Machine-learning estimates, not calculations

According to ML-predicted r2SCAN+rVV10, Zn(0001) on a SnO2(101) substrate (remark: this method failed a lab check: a work of adhesion's change between two substrates) has a W_sep of 1.35 J/m².
According to ML-predicted r2SCAN+rVV10, cubic SrHg(110) on hexagonal MoS2(0001) (remark: this method failed a lab check: work of separation) has a W_sep of 1.02 J/m².
According to ML-predicted r2SCAN+rVV10, orthorhombic SrHfO3(001) on rhombohedral MoS2(0001) has a W_sep of 0.38 J/m².
At the ML-predicted r2SCAN+rVV10 level, La(111) on a NaCl(110) substrate (remark: this method failed a lab check: a work of adhesion's change between two substrates) shows a W_sep of 0.71 J/m².
At the ML-predicted r2SCAN+rVV10 level, tetragonal Sr2Nb5O9(001) on tetragonal Ba2Nb5O9(001) shows a W_sep of 2.69 J/m².
According to ML-predicted r2SCAN+rVV10, orthorhombic CoGe2(110) on orthorhombic YSi(001) has a W_sep of 2.74 J/m².
According to ML-predicted r2SCAN+rVV10, R-3m PtCoO2(11-20) on I-42m Zr3GeO8(101) (remark: this method failed a lab check: work of separation) has a W_sep of 2.28 J/m².
At the ML-predicted r2SCAN+rVV10 level, Fm-3m ScSb(100) on Fm-3m Au(110) shows a W_sep of 1.7 J/m².
According to ML-predicted r2SCAN+rVV10, rhombohedral KLaS2(10-14) on cubic GeTe(110) has a W_sep of 0.45 J/m².
According to ML-predicted r2SCAN+rVV10, P4/mmm FeNi(101) on P42/mnm TaO2(110) has a W_sep of 1.99 J/m².
At the ML-predicted r2SCAN+rVV10 level, hexagonal NbB2(10-11) on B2 ErMg(110) shows a W_sep of 2.95 J/m².
According to ML-predicted r2SCAN+rVV10, α-V2C(010) on fcc Ag(100) has a W_sep of 2.4 J/m².
At the ML-predicted r2SCAN+rVV10 level, Fm-3m SrO(100) on Fm-3m CrN(100) shows a W_sep of 1.09 J/m².
According to ML-predicted r2SCAN+rVV10, tetragonal ZrH2(101) on fcc Al(110) has a W_sep of 1.9 J/m².
According to ML-predicted r2SCAN+rVV10, TiSi2(021) [Cmcm] on marcasite-type NiSb2(010) has a W_sep of 1.57 J/m².
According to ML-predicted r2SCAN+rVV10, tetragonal Ta2Si(101) on cubic TmAu(110) has a W_sep of 2.97 J/m².
At the ML-predicted r2SCAN+rVV10 level, Pm-3m SrTl(100) on Im-3m W(110) shows a W_sep of 2.6 J/m².
At the ML-predicted r2SCAN+rVV10 level, P63/mmc Co(10-11) on Pm-3m TmMg(100) shows a W_sep of 3.33 J/m².
According to ML-predicted r2SCAN+rVV10, Pbcn W2C(101) on Pm-3m YAg(100) has a W_sep of 4.16 J/m².
At the ML-predicted r2SCAN+rVV10 level, tetragonal SrCu2O2(100) on trigonal MgI2(0001) shows a W_sep of 0.37 J/m².
According to ML-predicted r2SCAN+rVV10, cubic BaMoO3(110) on hexagonal InGaO3(0001) (remark: this method failed a lab check: work of separation) has a W_sep of 2.06 J/m².
According to ML-predicted r2SCAN+rVV10, CsCl-type TbZn(100) on trigonal Ta2C(01-11) has a W_sep of 3.16 J/m².
At the ML-predicted r2SCAN+rVV10 level, cubic ZrIr3(111) on hexagonal K3Bi(0001) (remark: this method failed a lab check: work of separation) shows a W_sep of 1.35 J/m².
At the ML-predicted r2SCAN+rVV10 level, P63mc MoN(10-10) on P-6m2 WN(10-12) shows a W_sep of 4.58 J/m².
According to ML-predicted r2SCAN+rVV10, cubic Cu3TaSe4(110) on cubic ScAuSn(110) has a W_sep of 1.13 J/m².
According to ML-predicted r2SCAN+rVV10, tetragonal CuAl2(110) on tetragonal Fe2B(101) has a W_sep of 3.27 J/m².
According to ML-predicted r2SCAN+rVV10, orthorhombic SnS(100) on β-KBiS2(11-20) has a W_sep of 0.36 J/m².
According to ML-predicted r2SCAN+rVV10, P63/mmc Hf(10-10) on P-62m CaAgP(10-10) (remark: this method failed a lab check: work of separation) has a W_sep of 2.83 J/m².
According to ML-predicted r2SCAN+rVV10, monoclinic TaS3(10-1) on trigonal SiTe2(0001) has a W_sep of 0.23 J/m².
At the ML-predicted r2SCAN+rVV10 level, cubic Mo3Si(100) on cubic Rb2O(100) (remark: this method failed a lab check: work of separation) shows a W_sep of 0.73 J/m².
According to ML-predicted r2SCAN+rVV10, bcc V(100) on rhombohedral KYS2(0001) (remark: this method failed a lab check: work of separation) has a W_sep of 0.26 J/m².
According to ML-predicted r2SCAN+rVV10, F-43m AlAs(110) on Pnma SrHfO3(010) has a W_sep of 1.4 J/m².